Machine-learning estimates, not calculations

- zircon-type ZrSiO₄, migration of the Ag interstitial, neutral charge state: ML-estimated r2SCAN meta-GGA migration barrier 0.06 eV
- ZnSe (F-43m), C migration by the vacancy mechanism, zinc-blende, on Zn's site, paired with a vacancy of Zn, charge 0: ML-estimated HSE06 hybrid DFT migration barrier 2.49 eV
- WC-type TaN (P-6m2), vacancy-mediated Au diffusion on the N sublattice: surrogate r2SCAN meta-GGA migration barrier 4.95 eV
- TiO2 (I41/amd), Ta migration by the interstitial mechanism, anatase, charge +5: ML-HSE06 hybrid DFT migration barrier 2.41 eV
- 4H-SiC, migration of the Cd_Si–V_Si pair, 1- charge state: ML-estimated HSE06 hybrid DFT migration barrier 3.86 eV
- cuprite Cu₂O, migration of the Zr interstitial, 4+ charge state: ML-estimated HSE06 hybrid DFT migration barrier 1.16 eV
- zinc-blende CdTe, migration of the Sn_Cd–V_Cd pair, neutral charge state: ML-estimated r2SCAN meta-GGA migration barrier 1.44 eV
- HfO2 (P21/c), Si migration by the interstitial mechanism, monoclinic, charge 0: ML-estimated r2SCAN meta-GGA migration barrier 2.3 eV